# Neural-network predictions for possibly hypothetical materials (not first-principles results)

With ML-hybrid DFT (HSE06), we obtain for SnMoO4F2 (P21/c) a predicted E$_{gap}$ of 4.1 eV.

With ML-hybrid DFT (HSE06), we obtain for amorphous SiAsTe (atomic ratio Si:As:Te = 19:15:66) (remark: a learned potential made the glass) a predicted bandgap without tail states of 1.5 eV.